Approximate values from a learned model for real and hypothetical materials (not calculations)

amorphous Sb5Se76Te19; ML-r2SCAN+rVV10 (remark: a learned potential made the glass); volumetric mass density 4.7 g/cc
CoWB amorphous alloy (atomic ratio Co:W:B = 61:27:12); ML-DFT (r2SCAN) (remark: a learned potential made the glass); volumetric mass density 12.6 g/cc